Q: What does ML-DFT (r2SCAN) give for gamma-BaP2O6?
A: The electron band mass is 0.53 m_e.

Q: What does an ML model of the study of a defect (r²SCAN, against HSE06's band edges) give for Ag_{Al} in ordered Ga0.875Al0.125P (F-43m, no. 216) (remark: further charges may be stable)?
A: The E_form (mid-gap Fermi level, growth conditions favoring the defect) is 1.45 eV.

Q: What does ML-r²SCAN+rVV10 give for Ge0.75La0.18Zr0.07ON0.61 glass (remark: a learned potential made the glass)?
A: The ΔEf is -1.63 eV per atom.

Q: What does ML-DFT (r2SCAN) give for NiCu2PSe4 (P1, no. 1) (calculated at 300 K)?
A: The isotopically pure κph is 3.10 W/(m·K).